These calculated values have been blurred a little, so none is exact

Task: estimate the approximate HSE06 hybrid DFT result for a complex of a Ta atom occupying a Hf lattice site and an Y atom occupying a Hf lattice site in monoclinic HfO₂ in P2₁/c.
Answer: transition level above valence band (0/-1) 4.41 eV